Machine-learning estimates, not calculations

ML-predicted HSE06 run on ordered Hf0.5Zr0.5O2 in Pc, H_{i}–Mg_{Hf} complex, atomically ordered alloy finished: E_bind for neutral defects (energy released on pairing) = 4.82 eV
ML-estimated HSE06 run on hafnium(IV) oxide in Pca2_1, Ti_{Hf}–Te_{O} complex (remark: shallow levels aren't counted) finished: acceptor level (0/−1) below E_c = 2.17 eV
surrogate HSE06 run on fluorite-type calcium difluoride, diffusion of the As_{Ca}-V_{Ca} complex, charge state -1 finished: migration barrier = 1.94 eV
surrogate HSE06 run on α-quartz SiO2 in P3221, Fe on Si's site next to Re on Si's site (remark: shallow levels aren't counted) finished: double donor level (+2/+1) above E_v = 1.63 eV
surrogate HSE06 run on 2H-moly disulfide in P6_3/mmc, Li_{i}–Se_{S} complex finished: E_bind for Fermi energy at the valence band edge (energy released on pairing) = -0.08 eV
ML-predicted HSE06 run on monoclinic gallium sesquioxide, K_{Ga}–Be_{Ga} complex (remark: shallow levels aren't counted) finished: triple acceptor level (−2/−3) below E_c = 1.72 eV
ML-predicted HSE06 run on bixbyite diindium trioxide, C_{i}–Ga_{In} complex finished: E_bind for Ga_{In}^0 + C_{i}^0 → (Ga_{In}–C_{i})^0 (energy released on pairing) = 0.7 eV
ML-HSE06 run on alpha-aluminum(III) oxide, complex of an interstitial vanadium atom and a substitutional Sc impurity at the Al site (remark: shallow levels aren't counted) finished: triple donor level (+3/+2) below E_c = 5.89 eV
ML-estimated HSE06 run on sinoite (disilicon dinitride oxide), Mo_{Si}–C_{N} complex finished: E_bind for C_{N}^0 + Mo_{Si}^+1 → (C_{N}–Mo_{Si})^+1 (energy released on pairing) = 1.57 eV
ML-HSE06 run on zinc-blende gallium monoarsenide in F-43m, Li_{Ga}–F_{As} complex (remark: shallow levels aren't counted) finished: transition level (0/−2) above E_v = 1.25 eV
surrogate r²SCAN run on TiO2 in P42/mnm, In migration by the interstitial mechanism, rutile, charge +1 finished: migration barrier = 1.18 eV
estimated HSE06 run on 4H-carborundum in P6_3mc, Cl_{C}–Cl_{C} complex finished: E_bind for Cl_{C}^-1 + Cl_{C}^-1 → (Cl_{C}–Cl_{C})^-2 (energy released on pairing) = 0.63 eV
ML-predicted HSE06 run on boron nitride in F-43m, Sb_{B}–Ge_{B} complex finished: E_bind for Ge_{B}^-1 + Sb_{B}^0 → (Ge_{B}–Sb_{B})^-1 (energy released on pairing) = 1.57 eV
ML-estimated HSE06 run on m-zirconium(IV) oxide, N_{i}–Lu_{Zr} complex (remark: shallow levels aren't counted) finished: transition level (0/−2) above E_v = 2.8 eV
estimated HSE06 run on zinc-blende ZnS in F-43m, O_{S}–Ca_{Zn} complex finished: E_bind for Fermi energy at the conduction band edge (energy released on pairing) = 0.67 eV
estimated HSE06 run on alpha-germanium, Fe_{i}–P_{Ge} complex finished: E_bind for neutral defects (energy released on pairing) = 0.06 eV
surrogate HSE06 run on bromellite (beryllium monoxide), Sb_{Be}–Mg_{Be} complex (remark: shallow levels aren't counted) finished: transition level (−1/−3) below E_c = 0.81 eV
ML-HSE06 run on carbon in Fd-3m, K_{i}–S_{C} complex finished: E_bind for Fermi energy at the valence band edge (energy released on pairing) = -2.25 eV
ML-predicted r²SCAN run on Rh in Fm-3m, Cl migration by the vacancy mechanism, fcc, on Rh's site, paired with a vacancy of Rh finished: migration barrier = 1.36 eV
ML-HSE06 run on diamond cubic Si in Fd-3m, Sb on Si's site next to Se on Si's site (remark: shallow levels aren't counted) finished: double donor level (+2/+1) above E_v = 0.02 eV
ML-predicted HSE06 run on zircon-type ZrSiO4, Mg_{Si}–B_{Zr} complex (remark: shallow levels aren't counted) finished: donor level (+1/0) above E_v = 0.7 eV
surrogate HSE06 run on hafnon (hafnium(IV) silicate), Mo_{Si}–B_{Hf} complex finished: E_bind for Fermi energy at mid-gap (energy released on pairing) = 1.38 eV
ML-predicted HSE06 run on zinc-blende ZnTe, diffusion of the Y_{Zn}-V_{Zn} complex, charge state -1 finished: migration barrier = 1.49 eV
surrogate HSE06 run on hexagonal lanthanum sesquioxide, complex of an interstitial vanadium atom and an interstitial H atom (remark: shallow levels aren't counted) finished: donor level (+1/0) above E_v = 3.56 eV
ML-HSE06 run on wurtzite GaN in P63mc, Ca on Ga's site next to Zr on Ga's site finished: E_bind for Ca_{Ga}^-1 + Zr_{Ga}^+1 → (Ca_{Ga}–Zr_{Ga})^0 (energy released on pairing) = 0.56 eV
estimated HSE06 run on 2H-WS2 in P63/mmc, Ti on W's site next to Zr on W's site finished: E_bind for Ti_{W}^-1 + Zr_{W}^0 → (Ti_{W}–Zr_{W})^-1 (energy released on pairing) = 0.24 eV
estimated HSE06 run on 2H-aluminium nitride, Mn_{i}–B_{Al} complex finished: E_bind for B_{Al}^0 + Mn_{i}^+2 → (B_{Al}–Mn_{i})^+2 (energy released on pairing) = 1.31 eV
surrogate HSE06 run on zinc-blende cadmium(II) telluride in F-43m, Si_{Cd}–As_{Te} complex finished: E_bind for As_{Te}^-1 + Si_{Cd}^+2 → (As_{Te}–Si_{Cd})^+1 (energy released on pairing) = 0.96 eV